| compound | symmetry | theory | hole effective mass [mₑ] |
|---|---|---|---|
| ordered CsIn0.5Ga0.5F3 | No. 14 | ML-r²SCAN+rVV10 | 1.80 |